# A fitted model's guesses for materials that may not exist

HoSc3In4O12 [Pnma] | ML-DFT (r2SCAN) | electron m* (∥ c): 0.4 m_e
FrO2 [P-6m2] | ML-DFT (r2SCAN) | electron m* (∥ c): 6 m_e
CuVO4 [I-4] | ML-DFT (r2SCAN) | electron m* (∥ c): 6 m_e
BaLa2ZnO5 [I4/mcm] | ML-DFT (r2SCAN) | electron m* (∥ c): 1.0 m_e
SrYAgTe3 [Pnma] | ML-r²SCAN+rVV10 | electron m* (∥ c): 1.3 m_e
SrLuAgSeS2 [Cmcm] | ML-DFT (r2SCAN) | electron m* (∥ c): 1.2 m_e
Sr12Mg3Ni9Pt4O32 [P-4] | ML-r²SCAN+U | electron m* (∥ c): 2.1 m_e
Cs2BiF6 [P-3m1] | ML-DFT (r2SCAN) | electron m* (∥ c): 1.7 m_e